{"formula": "ordered CaSn0.5Ge1.5", "sg": "Fmmm", "xc": "ML-DFT-r2SCAN", "DOS at EF [per eV per atom]": 0.375}